Crystal & Symmetry & Case & Theory & Remark & Result \\
\hline
trigonal InSiTe$_{3}$ & P$\bar{3}$1m, no. 162 & N interstitial (N$_{i}$) & an ML model of the study of a defect (r²SCAN+rVV10, against HSE06's band edges) & further charges may be stable & defect formation energy at mid-gap under the most favorable growth conditions 3.70 eV \\
trigonal MoSeS & P$\bar{3}$m1, no. 164 & substitutional Nb on the Mo site (Nb$_{Mo}$), in the growth limit that most favours this defect & ML-r²SCAN+rVV10 with HSE06 band edges & further charges may be stable & formation energy (E$_{F}$ = E$_{g}$/2) -0.33 eV \\
pyrochlore In$_{2}$Ge$_{2}$O$_{7}$ & - & H interstitial (H$_{i}$) & an ML model of the study of a defect (r²SCAN, against HSE06's band edges) & further charges may be stable & defect formation energy at mid-gap under the most favorable growth conditions -0.05 eV \\
monoclinic ThTi$_{2}$O$_{6}$ & C2/m, no. 12 & substitutional Br on the O site (Br$_{O}$) & an ML model of the study of a defect (r²SCAN, against HSE06's band edges, with one trapped carrier's self-interaction removed) & further charges may be stable & defect formation energy at mid-gap under the most favorable growth conditions 0.46 eV \\
NaW2O5(AsO4) & P212121 & Na vacancy, in the growth that favours it most & ML-r²SCAN with HSE06 band edges & further charges may be stable & formation energy (E$_{F}$ = E$_{g}$/2) 1.45 eV \\
tetragonal Cu$_{2}$MgSnTe$_{4}$ & I$\bar{4}$2m, no. 121 & substitutional S on the Mg site (S$_{Mg}$), in the growth limit that most favours this defect & ML-r²SCAN+rVV10 with HSE06 band edges & further charges may be stable & formation energy (E$_{F}$ = E$_{g}$/2) 1.99 eV \\
monoclinic Zn$_{3}$TeS$_{2}$ & Cc, no. 9 & substitutional Li on the Zn site (Li$_{Zn}$), in the growth limit that most favours this defect & ML-r²SCAN with HSE06 band edges & further charges may be stable & formation energy (E$_{F}$ = E$_{g}$/2) 0.00 eV \\
orthorhombic Ga$_{5}$P$_{3}$O$_{3}$ & Pmm2, no. 25 & H interstitial (H$_{i}$) & an ML model of the study of a defect (r²SCAN+rVV10, against HSE06's band edges) & further charges may be stable & defect formation energy at mid-gap under the most favorable growth conditions 0.41 eV \\
monoclinic ordered AgGaSe$_{0.5}$S$_{1.5}$ & C2, no. 5 & substitutional As on the S site (As$_{S}$) & an ML model of the study of a defect (r²SCAN, against HSE06's band edges) & further charges may be stable & defect formation energy at mid-gap under the most favorable growth conditions 0.90 eV \\
rhombohedral ordered Ba$_{1.5}$Sr$_{0.5}$ZnWO$_{6}$ & R3m, no. 160 & substitutional vanadium on the Zn site, in the growth limit that most favours this defect & ML-r²SCAN with HSE06 band edges & further charges may be stable & formation energy (E$_{F}$ = E$_{g}$/2) -1.77 eV \\
tetragonal BiIn$_{2}$Se$_{4}$ & P4/nnc, no. 126 & substitutional O on the Se site (O$_{Se}$), in the growth limit that most favours this defect & ML-r²SCAN+rVV10 with HSE06 band edges & further charges may be stable & formation energy (E$_{F}$ = E$_{g}$/2) 0.90 eV \\
orthorhombic SrAuScS$_{3}$ & Pnma, no. 62 & Sc monovacancy (V$_{Sc}$), in the growth limit that most favours this defect & ML-r²SCAN+rVV10 with HSE06 band edges & further charges may be stable & formation energy (E$_{F}$ = E$_{g}$/2) 0.73 eV \\